* (100)-oriented ZrNbN2 surface [No. 62]: ML-r2SCAN E_vac − EF 3.84 eV
* amorphous hafnium silicon niobium oxide (Hf0.61Si0.31Nb0.08O2.04): ML-r²SCAN with HSE06's shift (remark: a learned potential made the glass; this method failed a lab check) estimated optical gap E_opt from Tauc extrapolation 4.68 eV